All results below come from a machine-learned surrogate that estimates what the named method would give; none is a calculation or measurement. Some random noise has been added.

The ML-HSE06 number for the binding energy of the added interstitial of the complex formed when Pt at an interstitial site joins a vacancy decorated with three S on adjacent substitutional sites in germanium (remark: all defects neutral) is 2.3 eV.
For one B atom in an interstitial position at an interface site in the NbSi2/SiGe(001) stack (remark: an idealized interface), we find the ML-r2SCAN dopant segregation energy (best interface site relative to the semiconductor interior, negative if the interface is preferred) to be -3.7 eV.
Q: What is the ML-r2SCAN interface segregation energy (referenced to the dopant inside the semiconductor, negative if the best interface site attracts it) for Al on the Si sublattice sitting between the La (fcc) film and the Si(110) surface (remark: an idealized interface)? A: -1.6 eV.
ML-HSE06 interstitial binding energy (relative to the existing neutral cluster and a distant neutral interstitial, positive if bound) for a cluster of three Al substituted next to a vacancy in silicon with an extra Ag atom between lattice sites attached: 2.97 eV.
For Ag(111) on Ta-ended tungsten carbide-type TaN(10-12) with O at 0.83 monolayer coverage trapped beneath the film (remark: not checked against measurements), the relaxed film-substrate work of separation expected from ML-r2SCAN is 0.17 J/m².
Here the best-site segregation energy for a single vanadium interstitial at the buried interface of VIr-covered Si(111) (remark: an idealized interface) is given by ML-r2SCAN as -1.39 eV.
Result for the Hf interstitial at the plane of contact between Ti (hcp) and SiGe(001) (remark: an idealized interface), ML-r2SCAN level, segregation energy (best interface site versus semiconductor bulk, negative values favour pile-up): -3.3 eV.
ML-r2SCAN puts the segregation energy (final minus initial energy as the dopant leaves the semiconductor interior for the best interface site) for an interface between amorphous In0.9P0.1O1.6 and Si(001) containing interstitial Mn (remark: an idealized interface; a learned potential made the glass) at -0.08 eV.
Density functional theory with ML-r2SCAN puts the relaxed separation work for Pt(001) bonded to scheelite-type SrMoO4(112) with 6.5e14 H atoms per square centimetre in between (remark: not checked against measurements) at about 0.4 J/m².
The work of separation (relaxed, with the impurity staying on whichever surface gives the lower energy) for In(101)/SiC(11-20) (4H structure) with Cl at a dose of 8.4e14 cm^-2 between film and substrate (remark: this method failed its lab check), according to ML-r2SCAN+rVV10, is 1.6 J/m2.
Modelling a single Na interstitial at the Si(111) face beneath a layer of Fe3Si (remark: an idealized interface) with ML-r2SCAN, one finds that the segregation energy is -1.9 eV.
ML-r2SCAN | a single C interstitial at the junction of amorphous HfO2 and Ge(001) (remark: an idealized interface; a learned potential made the glass) | solute segregation energy (energy with the dopant at its preferred interface site less that with it in the semiconductor) | -1.06 eV
